Crystal, Symmetry, Theory, Remark, Result
MnPt(101) (P4/mmm) grown on HfSe2(0001) (P-3m1), -, ML-r2SCAN+rVV10, this method failed a lab check, ideal work of separation 0.8 J m⁻²
SiOSe, Pnma, ML-r2SCAN, -, shear modulus G 14 GPa